Estimated by a model fitted to DFT

[estimated r2SCAN+rVV10] Nb3Ge(111)/CaMg2As2(0001) (remark: this method failed a lab check: work of separation): work of separation = 2.2 J/m²